Estimated by a model fitted to DFT

Within ML-estimated r2SCAN+rVV10, P-62m Pd2Si(11-21) on I4122 CdAs2(110) (remark: this method failed a lab check: work of separation) is found to have a work of separation per unit area of 1.3 J/m2.
the TaN(10-10) (P-6m2)/In(110) interface was studied in ML-estimated r2SCAN+rVV10, where its work of separation per unit area equals 1.17 J/m2.
the hexagonal Co(10-11)/LaNi2(110) interface was studied in ML-estimated r2SCAN+rVV10, where its work of separation per unit area equals 3.3 J/m2.
the ScS(100)/KSmS2(10-14) interface was studied in ML-estimated r2SCAN+rVV10 (remark: this method failed a lab check: work of separation), where its work of separation per unit area equals 0.5 J/m2.
Within ML-estimated r2SCAN+rVV10, the ThRh3(110)/Zr5Al3C(10-10) interface is found to have a work of separation per unit area of 4.78 J/m2.
the B-ended aluminium diboride-type AlB2(0001)–Be(0001) interface was studied in ML-estimated r2SCAN+rVV10 (remark: this method has passed no lab check, and failed one on pairs that react), where its interface separation energy equals 3.04 J/m2.
Within ML-estimated r2SCAN+rVV10, the Pd(100)/Hf3Te2(001) interface is found to have a work of separation per unit area of 1.73 J/m2.
Within ML-estimated r2SCAN+rVV10, Pm-3m BaSnO3(110) on P4/nmm LaSF(001) is found to have a work of separation per unit area of 1.1 J/m2.
the Au(100)/Cu3TaSe4(110) interface was studied in ML-estimated r2SCAN+rVV10 (remark: this method failed a lab check: work of separation), where its work of separation per unit area equals 1.02 J/m2.
the Nb4N5(100)/ThS2(001) interface was studied in ML-estimated r2SCAN+rVV10 (remark: this method failed a lab check: work of separation), where its work of separation per unit area equals 1.53 J/m2.
Within ML-estimated r2SCAN+rVV10, the WN(10-12)/Ba2ZrO4(001) interface (remark: this method failed a lab check: work of separation) is found to have a work of separation per unit area of 2.02 J/m2.
the TaB2(10-11)/TiB2(0001) interface was studied in ML-estimated r2SCAN+rVV10, where its work of separation per unit area equals 5.51 J/m2.
the HfB2(10-11)/PbI2(0001) [4H polytype] interface was studied in ML-estimated r2SCAN+rVV10 (remark: this method failed a lab check: work of separation), where its work of separation per unit area equals 0.46 J/m2.
the Au(100)/LaMg2(100) interface was studied in ML-estimated r2SCAN+rVV10, where its work of separation per unit area equals 3.06 J/m2.
the VNi3(112)/Na2O(111) interface was studied in ML-estimated r2SCAN+rVV10 (remark: this method failed a lab check: work of separation), where its work of separation per unit area equals 0.7 J/m2.
Fddd TiSi2(001) on I41/amd Mg2NF(100) was studied in ML-estimated r2SCAN+rVV10 (remark: this method failed a lab check: work of separation), where its work of separation per unit area equals 1.54 J/m2.
Within ML-estimated r2SCAN+rVV10, the TaB(001)/Y2C(0001) interface is found to have a work of separation per unit area of 2.69 J/m2.
Within ML-estimated r2SCAN+rVV10, the InBi(102)/KAgO(101) interface (remark: this method failed a lab check: work of separation) is found to have a work of separation per unit area of 0.56 J/m2.
the Cr5B3(101)/Co2FeAl(110) interface was studied in ML-estimated r2SCAN+rVV10, where its work of separation per unit area equals 4.67 J/m2.
Within ML-estimated r2SCAN+rVV10, the SrTiN2(001)/Cu3VS4(100) interface is found to have a work of separation per unit area of 1.41 J/m2.
the ThNi2(10-11)/AlTi4N3(0001) interface was studied in ML-estimated r2SCAN+rVV10, where its work of separation per unit area equals 3.9 J/m2.
the Si3Ge(110) [diamond structure (100)]/perovskite CaSnO3(010) interface was studied in ML-estimated r2SCAN+rVV10, where its work of separation per unit area equals 2.56 J/m2.
the Ta3AlC2(0001)/Ba3P2O8(0001) interface was studied in ML-estimated r2SCAN+rVV10 (remark: this method failed a lab check: work of separation), where its work of separation per unit area equals 0.37 J/m2.
Within ML-estimated r2SCAN+rVV10, Fm-3m Au(100) on P4/mmm NbRu(110) is found to have a work of separation per unit area of 3.74 J/m2.
the CsCl(110)/GdScO3(001) interface was studied in ML-estimated r2SCAN+rVV10, where its work of separation per unit area equals 0.72 J/m2.
Within ML-estimated r2SCAN+rVV10, the LaZn5(0001)/Ba2PCl(0001) interface (remark: this method failed a lab check: work of separation) is found to have a work of separation per unit area of 0.49 J/m2.
the YGe3(021)/InTe(111) interface was studied in ML-estimated r2SCAN+rVV10, where its work of separation per unit area equals 0.98 J/m2.
the FeSn(10-10)/Cu2O(111) interface was studied in ML-estimated r2SCAN+rVV10 (remark: this method failed a lab check: work of separation), where its work of separation per unit area equals 1.72 J/m2.
Within ML-estimated r2SCAN+rVV10, the WSi2(110)/Na2O(110) interface (remark: this method failed a lab check: work of separation) is found to have a work of separation per unit area of 1.53 J/m2.
the Rh2S3(001)/tetragonal GeO2(110) interface was studied in ML-estimated r2SCAN+rVV10, where its work of separation per unit area equals 0.92 J/m2.
Within ML-estimated r2SCAN+rVV10, the Ti5Se4(100)/SrCu2O2(100) interface (remark: this method failed a lab check: work of separation) is found to have a work of separation per unit area of 0.76 J/m2.
the AcH2(111)/RbSmO2(0001) interface was studied in ML-estimated r2SCAN+rVV10 (remark: this method failed a lab check: work of separation), where its work of separation per unit area equals 0.14 J/m2.